Machine-learning estimates, not calculations

| formula | symmetry | system | theory | result |
|---|---|---|---|---|
| cubic BN | - | interstitial Cu atom next to substitutional C on the B site | estimated HSE06 | binding energy for C_B(+1) + Cu_i(+2) → C_B–Cu_i(+3) -1.4 eV |
| monoclinic HfO2 | - | 1NN complex of Al on the Hf sublattice with a single Ni interstitial | surrogate HSE06 | energy gain upon Al_Hf(-1) + Ni_i(+3) → Al_Hf–Ni_i(+2) 1.98 eV |
| beta-Si3N4 | P63/m | Si atom occupying a N site beside a Ba atom occupying a Si site | surrogate HSE06 | reaction energy gain for Ba_Si(+1) + Si_N(+1) → Ba_Si–Si_N(+2) 4.57 eV |
| orthorhombic Si2N2O | - | Al_Si-Cl_N complex | ML-estimated HSE06 | defect-pair binding energy for Al_Si(-1) + Cl_N(+2) → Al_Si–Cl_N(+1) 2.15 eV |
| bixbyite In2O3 | - | interstitial Na as a nearest neighbour of B at a site normally held by In | ML-predicted HSE06 | binding energy associated with B_In(0) + Na_i(+1) → B_In–Na_i(+1) 0.55 eV |
| SiGe, ordered as zinc blende (the real alloy is random) | - | N on Si's site next to P on Ge's site | surrogate HSE06 | binding energy (positive if they attract) (Fermi level at mid-gap) 0.98 eV |
| diamond cubic Si | Fd-3m | Ge on the Si site paired with substitutional Sc on the Si sublattice | surrogate HSE06 | binding energy (attraction positive) for Ge_Si(0) + Sc_Si(0) → Ge_Si–Sc_Si(0) 0.19 eV |
| wurtzite BeO | - | Ni interstitial beside a Fe atom at an interstitial site | ML-estimated HSE06 | fixed-charge binding energy for Fe_i(+2) + Ni_i(+2) → Fe_i–Ni_i(+4) -2.38 eV |
| ceria (CeO2) | Fm-3m | Te-on-O substitution as a nearest neighbour of B at a site normally held by Ce | ML-HSE06 | binding energy evaluated at mid-gap 2.28 eV |
| α-quartz SiO2 | - | complex of a vacancy on the O sublattice and the N_i defect at nearest-neighbour separation | ML-predicted HSE06 | binding energy (positive if they attract) (between neutral defects) 2.31 eV |
| zinc-blende GaAs | - | Ba at a site normally held by Ga with one Ga atom in place of a host As atom as its nearest neighbour | ML-predicted HSE06 | binding energy (positive if they attract) (Ba_Ga(0) + Ga_As(0) → Ba_Ga–Ga_As(0)) 1 eV |
| β-Ga2O3 | - | nearest-neighbor pair of Te at an O site and Cl substituting for O | ML-predicted HSE06 | neutral-state association energy 0.15 eV |
| theta-Al2O3 | - | P on O's site next to interstitial Fe | ML-estimated HSE06 | energy gain upon P_O(+3) + Fe_i(+3) → P_O–Fe_i(+6) -2.21 eV |
| B4 ZnO | - | complex of the Ge-on-Zn substitution and the Li_i defect at nearest-neighbour separation | ML-HSE06 | defect-pair binding energy for Ge_Zn(+2) + Li_i(+1) → Ge_Zn–Li_i(+3) -0.97 eV |
| 2H-MoS2 | P63/mmc | nearest-neighbour pair of Ba occupying one Mo site and the P_S substitutional defect | surrogate HSE06 | association energy for Ba_Mo(0) + P_S(-1) + 2 h⁺ → Ba_Mo–P_S(+1) 1.31 eV |
| wurtzite AlN | - | Zr_Al-Cl_i pair | surrogate HSE06 | binding energy with pair and constituents neutral 2.69 eV |
| ZrSiO4 | I41/amd | extra, interstitial C atom beside a F_O substitution | ML-estimated HSE06 | equilibrium binding energy at the valence band's top -4.12 eV |
| Hf0.5Zr0.5O2 in hafnia's polar orthorhombic form, with Hf and Zr in alternate (001) planes | - | nearest-neighbour pair of W substituting for Hf and an interstitial Na atom | surrogate HSE06 | binding energy (positive if they attract) (W_Hf(+1) + Na_i(+1) → W_Hf–Na_i(+2)) 0.09 eV |
| wurtzite GaN | P63mc | Mg on Ga's site next to a vacancy of Ga | ML-predicted HSE06 | binding energy (positive if they attract) (Mg_Ga(0) + v_Ga(+1) → Mg_Ga–v_Ga(+1)) 1.01 eV |
| m-ZrO2 | - | C_O-Na_Zr complex | ML-estimated HSE06 | binding energy (positive if they attract) (C_O(+6) + Na_Zr(-3) → C_O–Na_Zr(+3)) 4.13 eV |
| hafnon, HfSiO4 | - | Y_Hf-V_Si pair | surrogate HSE06 | pair binding energy (Y_Hf(-1) + v_Si(-1) → Y_Hf–v_Si(-2)) 0.03 eV |
| cubic Y2O3 | Ia-3 | substitutional Te on the O sublattice beside a Ge_Y substitution | estimated HSE06 | pair binding energy (Ge_Y(-2) + Te_O(0) → Ge_Y–Te_O(-2)) 1.45 eV |
| 2H-WS2 | - | Ti in place of one W atom next to a Na_i interstitial | ML-predicted HSE06 | pair binding energy for a Fermi level at the valence band's top 0.41 eV |
| 2H-WSe2 | - | complex of one Ta atom in place of a host W atom and substitutional Mg on the W site at nearest-neighbour separation | ML-predicted HSE06 | energy lowering upon pairing, Mg_W(-3) + Ta_W(-1) → Mg_W–Ta_W(-4) -1.31 eV |
| diamond-cubic Ge | - | nearest-neighbor pair of a C interstitial and substitutional Sn on the Ge sublattice | estimated HSE06 | neutral complex dissociation energy 0.22 eV |
| cubic Sc2O3 | Ia-3 | vacancy of Sc next to interstitial vanadium (V, which isn't a vacancy) | surrogate HSE06 | Eb (Fermi level in the middle of the gap, energy released on pairing) 4.1 eV |
| 4H-silicon carbide | P63mc | pair made of substitutional vanadium on the Si site and substitutional vanadium on the Si site | ML-predicted hybrid DFT (HSE06) | binding energy (positive if they attract) (vanadium_Si(0) + vanadium_Si(0) → vanadium_Si–vanadium_Si(0)) 0.48 eV |
| rutile (TiO2) | - | 1NN complex of one Sn atom in place of a host Ti atom with the Mo_Ti substitutional defect | ML-HSE06 | reaction energy gain for Mo_Ti(+2) + Sn_Ti(0) → Mo_Ti–Sn_Ti(+2) -0.01 eV |
| zinc-blende ZnSe | - | one Zr atom in place of a host Zn atom immediately neighbouring Ga on the Zn sublattice | ML-estimated HSE06 | E_B (neutral) 0.23 eV |